crystal  theory  specific interface energy γi [J/m²]
MgCu₂ on top of InGaP₂(001)  ML-r2SCAN  0.29
AgZn on top of ZnSe(001)  ML-r2SCAN  0.72
TiC on Si(001)  ML-r2SCAN  1.12
ZrRuSi on InAlAs2(110)  ML-r2SCAN  0.92